A fitted model's guesses for real and hypothetical materials (not simulated directly):

| Crystal | Space group | System | Method | Remark | Result |
|---|---|---|---|---|---|
| tetragonal MgTaLaAg | No. 99 | - | ML-DFT (r2SCAN) | - | bulk modulus 64 GPa |
| trigonal Ca₃SrSi₂O₈ | No. 164 | - | ML-DFT (r2SCAN) | - | bulk modulus 102 GPa |
| orthorhombic HgTa₂O₆ | No. 60 | - | ML-r2SCANh | without LO-TO splitting | highest-frequency Γ mode without LO–TO splitting 924 cm-1 |
| orthorhombic SrNdSbS₄(011) slab | No. 62 | - | ML-DFT (r2SCAN) | 4f levels left out | ionization potential 5.1 eV |
| glassy germanium-silicon-antimony-selenium (18 at.% Ge, 31 at.% Si, 20 at.% Sb and 31 at.% Se) | - | - | ML-r2SCAN+rVV10 | a learned potential made the glass | Young's modulus E 41 GPa |
| TlAsGeS3 | P21/m | As vacancy | ML-r2SCAN with HSE06 band edges | further charges may be stable | (-/0) charge transition level above the VBM 0.2 eV |
| monoclinic AlSnTe₄ | No. 10 | - | ML-r2SCAN+rVV10 | - | elastic shear modulus 13 GPa |
| rhombohedral Cr₇Fe₇NiAs₉ | No. 148 | - | ML-DFT (r2SCAN) | - | formation energy from the elements -0.2 eV/atom |
| monoclinic Ni₄Zr₃TiO₁₂(010) slab | No. 8 | from the bulk band edges | ML-DFT (r2SCAN) | - | ionization potential 5.9 eV |
| Cu(001) coating on antifluorite-type Li₂O(111) | - | - | ML-r2SCAN+rVV10 with HSE06 band edges | - | n-SBH 4.6 eV |
| tetragonal AgIn₃P₂Se₂ | No. 115 | substitutional nitrogen impurity at the selenium site | ML-hybrid DFT (HSE06) | further charges may be stable | (-/0) charge transition level above the VBM 0.4 eV |
| monoclinic NpTaCuCl₃F₉ | No. 9 | fluorine antisite on the neptunium site | ML-hybrid DFT (HSE06) | further charges may be stable | (-/0) charge transition level above the VBM 1.4 eV |
| rhombohedral Ir₂AgSn₄ | No. 166 | - | ML-DFT (r2SCAN) | - | bulk modulus 114 GPa |
| GeSe(100) (Pnma) with a ScAl₃(100) (Pm-3m) overlayer | - | - | ML-r2SCAN+rVV10 with HSE06 band edges | this method failed a lab check | n-SBH 0.4 eV |
| Na2UF6 | P321 | - | ML-r2SCAN+U | - | valence-band hole effective mass 48 m₀ |
| orthorhombic YZn₄Si₂(211) slab | No. 58 | - | ML-DFT (r2SCAN) | - | work function φ 4.2 eV |
| Mn6Ni16P7 | Fm-3m | neutral P vacancy, P-rich | ML-DFT (r2SCAN) | - | defect formation enthalpy ΔH_f 3.0 eV |
| Ta(110) coating on rhombohedral MoB2-type MoB₂(10−14) | - | - | ML-r2SCAN+rVV10 | this method failed a lab check | work of separation 4.9 J m-2 |
| Pm-3m Ca3SnO(100) on P63/mmc P2GaC(0001), fit 2 | - | - | ML-r2SCAN+rVV10 | this method failed a lab check | work of separation 1.6 J m-2 |
| Ba4In5 | Cmmm | (131) surface | ML-DFT (r2SCAN) | - | work function φ 2.7 eV |
| stack with a mixed oxide of carbon (50%) and vanadium (50%) between amorphous SiO₂ and amorphous HfO₂ | - | - | ML-DFT (r2SCAN) | a learned potential made the glass; this method failed a lab check; the HfO2 is largely crystalline | gate threshold voltage shift -0.36 V |
| rhombohedral Sr₂(SO₄)₃ | No. 148 | - | ML-DFT (r2SCAN) | - | valence-band hole effective mass 24 m₀ |
| orthorhombic NaHgAlF₆ | No. 62 | at T = 300 K | ML-DFT (r2SCAN) | - | lattice thermal conductivity without isotope scattering 1.4 W/m-K |
| orthorhombic Ti₆NbRu₅ | No. 46 | - | ML-DFT (r2SCAN) | - | formation energy from the elements -0.7 eV/atom |
| monoclinic HgCo₂Cl₆ | No. 4 | - | ML-r2SCAN+U+rVV10 | without LO-TO splitting | highest-frequency Γ mode without LO–TO splitting 316 cm-1 |
| Sr5Ca7Ga14GeP16 | P-1 | (01-1) surface | ML-DFT (r2SCAN) | - | surface energy 0.7 J m-2 |
| rhombohedral RbLuS₂ | No. 166 | - | ML-r2SCAN+rVV10 | without LO-TO splitting | highest-frequency Γ mode without LO–TO splitting 286 cm-1 |
| monoclinic MgWO₄ (magnesium tungstate) | No. 12 | substitutional dysprosium impurity at the magnesium site | ML-hybrid DFT (HSE06) | further charges may be stable; 4f levels left out | (0/+) charge transition level above the VBM 4.4 eV |
| Sr6Tm3Nb2VO18 | Fm-3m | at 300 K | ML-DFT (r2SCAN) | - | lattice thermal conductivity without isotope scattering 2.1 W/m-K |
| CeNi2As2 | I4/mmm | (411) surface | ML-r2SCAN+rVV10 | - | surface energy 1.1 J m-2 |
| Fm-3m LaBi(100) on Fd-3m Ge(110) | - | - | ML-r2SCAN+rVV10 | this method failed a lab check | work of separation 1.0 J m-2 |
| orthorhombic TlAg₃₁S₁₆ | No. 44 | substitutional magnesium impurity at the thallium site | ML-r2SCAN+rVV10 with HSE06 band edges | further charges may be stable | (-/0) charge transition level above the VBM 1.3 eV |